Values estimated by a neural network for known or invented materials (not simulated directly).

| Formula | Symmetry | Case | Method | Ionization potential (IP) [eV] |
|---|---|---|---|---|
| K₃Bi₂InS₆ | R3̄m | (011̄5)-oriented surface | ML-r2SCAN+rVV10 | 4.67 |
| SrAg₂SiSe₄ | I222 | (001)-oriented surface | ML-r2SCAN+rVV10 | 5.09 |